# Properties predicted by machine learning for possibly hypothetical materials

| crystal | space group | system | theory | remark | result |
|---|---|---|---|---|---|
| glassy Si0.459N0.541:H (26 at.% H, density 2.495 g/cm³) | - | - | ML-r2SCAN | a learned potential made the glass | static k value 6.9 |
| BaCdInBi2 | P6_3/mmc, No. 194 | (10-10) surface plane | ML-r2SCAN+rVV10 | - | surface energy σ 0.5 J/m^2 |
| crystalline AgCd/a-HfO2 | - | - | ML-r2SCAN | a learned potential made the glass | unrelaxed work of adhesion 0.5 J/m^2 |
| Al2Ga6SiGe3 | P-4m2, No. 115 | - | ML-r2SCAN | - | formation enthalpy 0.0 eV atom⁻¹ |